Surrogate-model predictions

According to estimated HSE06, Y on Ga's site next to interstitial K in wurtzite GaN (space group P63mc) has an association energy for neutral pair from neutral constituents (positive if bound) of 0.11 eV.
According to ML-HSE06, the Li_In–Beᵢ complex in bixbyite In₂O₃ (space group Ia3̄) (remark: shallow levels aren't counted) has a (2+/+) charge transition level above the VBM of 0.07 eV.
According to ML-predicted HSE06, Ge on Al's site next to W on Al's site in wurtzite AlN (space group P63mc) (remark: shallow levels aren't counted) has a (4+/3+) charge transition level above the VBM of 0.97 eV.
At the ML-estimated HSE06 level, interstitial O neighboring interstitial vanadium in diamond cubic Si (space group Fd3̄m) shows an association energy for (Oᵢ-vanadiumᵢ)⁰ from Oᵢ⁰ + vanadiumᵢ⁰ (positive if bound) of 0.66 eV.
According to ML-estimated HSE06, the P_Ge–Niᵢ complex in diamond-cubic Ge (space group Fd3̄m) has an association energy for Fermi energy at the valence band edge (positive if bound) of 0.02 eV.
According to ML-HSE06, the Sc_Ce–Sc_Ce complex in ceria (CeO₂) has an association energy for (Sc_Ce-Sc_Ce)²⁻ from Sc_Ce⁻ + Sc_Ce⁻ (positive if bound) of 0.14 eV.
According to ML-predicted HSE06, the Mg_Hf–Mg_Zr complex in hafnium zirconium oxide (HfZrO₄) (space group Pc) (an ordered alloy) (remark: shallow levels aren't counted) has a (-/2-) charge transition level above the VBM of 1.41 eV.
According to ML-HSE06, the O_Se–Niᵢ complex in sphalerite ZnSe (remark: shallow levels aren't counted) has a donor ionization energy (+/0) of 1.42 eV.